Surrogate-model predictions

a Ge(100)/KZnF3(110) stack was studied in surrogate r2SCAN+rVV10, where its work of separation equals 0.9 J/m².

Fd-3m LaNi2(100) on R-3c Ni3C(11-23) was studied in surrogate r2SCAN+rVV10, where its work of separation equals 3.8 J/m².

Within surrogate r2SCAN+rVV10, Fm-3m ThSe(100) on I4/mcm Zr2Si(101) is found to have a work of separation of 2.1 J/m².

a Cd(0001)/OsO2(101) (rutile type) stack was studied in surrogate r2SCAN+rVV10 (remark: this method has passed no lab check, and failed one on pairs that react), where its work of separation equals 1.2 J/m².